Surrogate-model predictions

fcc Ag (110)/monoclinic TaSb2 (001) stack; ML-estimated r²SCAN+rVV10; work of separation: 1.97 J/m²
Ca (001)/Nb2C (01−11); ML-estimated r²SCAN+rVV10 (remark: this method has passed no lab check, and failed one on pairs that react); work of separation: 1.92 J/m²
orthorhombic CrB (111)/cubic BaSnO3 (100) stack; ML-estimated r²SCAN+rVV10 (remark: this method failed a lab check: work of separation); work of separation: 1.69 J/m²
monoclinic TaSe3 (10-2)/L12 Ni3Si (110) stack; ML-estimated r²SCAN+rVV10; work of separation: 2.09 J/m²
chalcopyrite CaGeN2 (001)/cubic AgCl (100) stack; ML-estimated r²SCAN+rVV10; work of separation: 1.09 J/m²
tetragonal InGaP2 (112) [zincblende (110)]/rhombohedral KDyS2 (10-14) stack; ML-estimated r²SCAN+rVV10; work of separation: 0.58 J/m²
Pm-3m TiTc(100) on Im-3m W(111); ML-estimated r²SCAN+rVV10; work of separation: 5.85 J/m²
Au (001)/Mo2N (101); ML-estimated r²SCAN+rVV10 (remark: this method has passed no lab check, and failed one on pairs that react); work of separation: 2.51 J/m²
1T'-MoTe2 (001)/rhombohedral RbYS2 (0001) stack; ML-estimated r²SCAN+rVV10 (remark: this method failed a lab check: work of separation); work of separation: 0.27 J/m²
I-42d CaGeN2(001) on I-4 ZnGa2Se4(100); ML-estimated r²SCAN+rVV10; work of separation: 1.95 J/m²
TiN(001) on Al2O3(01−12) (corundum structure); ML-estimated r²SCAN+rVV10 (remark: this method failed a lab check: a work of adhesion's change between two substrates); work of separation: 1.17 J/m²
rhombohedral Ni3S2 (10-11)/tetragonal BaTe2 (101) stack; ML-estimated r²SCAN+rVV10 (remark: this method failed a lab check: work of separation); work of separation: 0.8 J/m²
hexagonal VB2 (10-12)/monoclinic Co2Al9 (001) stack; ML-estimated r²SCAN+rVV10; work of separation: 4.5 J/m²
hexagonal Sc5Si3 (10-10)/palmierite-type Ba3V2O8 (01-12) stack; ML-estimated r²SCAN+rVV10 (remark: this method failed a lab check: work of separation); work of separation: 1.44 J/m²
L12 VIr3 (110)/rhombohedral Sb2Te3 (0001) stack; ML-estimated r²SCAN+rVV10 (remark: this method failed a lab check: work of separation); work of separation: 2.13 J/m²
rhombohedral LaCuO3 (01-12)/cubic MgAu (110) stack; ML-estimated r²SCAN+rVV10; work of separation: 4.02 J/m²
Fm-3m TaN(100) on P63/mmc MnSb(10-10); ML-estimated r²SCAN+rVV10; work of separation: 1.18 J/m²
rhombohedral Ti8C5 (01-12)/cubic YZn (111) stack; ML-estimated r²SCAN+rVV10; work of separation: 2.54 J/m²
trigonal ZrS2 (0001)/tetragonal Ca3BN3 (110) stack; ML-estimated r²SCAN+rVV10; work of separation: 0.67 J/m²
Sr (111)/CoSi2 (111); ML-estimated r²SCAN+rVV10 (remark: this method has passed no lab check, and failed one on pairs that react); work of separation: 2.21 J/m²
hexagonal Hf2S (0001)/cubic RhSi (111) stack; ML-estimated r²SCAN+rVV10; work of separation: 5.13 J/m²
Ce (111)/ZnTiO3 (0001); ML-estimated r²SCAN+rVV10 (remark: this method failed a lab check: a work of adhesion's change between two substrates); work of separation: 2.06 J/m²
tetragonal SnO (001)/tetragonal CaHCl (001) stack; ML-estimated r²SCAN+rVV10; work of separation: 0.35 J/m²
hexagonal Tm (0001)/cubic Na2Se (111) stack; ML-estimated r²SCAN+rVV10 (remark: this method failed a lab check: work of separation); work of separation: 0.62 J/m²